Estimates for ideal, clean interfaces

According to ML-r2SCAN+rVV10, trigonal BaZnO2(01-12) on top of orthorhombic PbZrO3(001) has an interface separation energy of 1.8 J m⁻². According to ML-r2SCAN+rVV10, Cmce Ga(100) on Cmcm AgCuS(001) (remark: this method failed a lab check: work of separation) has an interface separation energy of 1.5 J m⁻².